Compound	Symmetry	Theory	Free-carrier plasma frequency [eV]
La6SnTe5	C2/m	ML-r2SCAN+rVV10	3.8